Approximate values: calculated results with some random noise added.

Next is Ni(i) migration in cubic calcium fluoride (Fm-3m, no. 225, fluorite-type, q=+2, unpaired electrons: 2), where approximate r²SCAN puts the ΔEm for 3D migration at 2.14 eV.
With the approximate r²SCAN functional, the barrier to migration in the [0 1 0] direction for diffusion of O-site C via O vacancies in tetragonal hafnium silicate (I4_1/amd, no. 141, zircon-type, q=-2) (remark: At the highest saddle the closed shell isn't the lowest electronic state) works out to about 4.2 eV.
Approximate r²SCAN | Mo(i) migration in trigonal lanthanum oxide (P-3m1, no. 164, hexagonal, q=+6) | E_mig within the (0 0 1) plane | about 1.20 eV
Applied to diffusion of O-site S via O vacancies in rhombohedral alumina (R-3c, no. 167, corundum, q=0) (remark: At the highest saddle the closed shell isn't the lowest electronic state), approximate r²SCAN gives the E_mig within the (0 0 1) plane as about 4.46 eV.
The approximate HSE result for the E_mig within the (0 0 1) plane of Cu(i) migration in gallium nitride (q=+1) is 0.9 eV.
